crystal	symmetry	method	Δn at 589 nm
Cs2La2Hf7N12	C2/m	ML-r²SCAN shifted to the HSE06 gap	0.31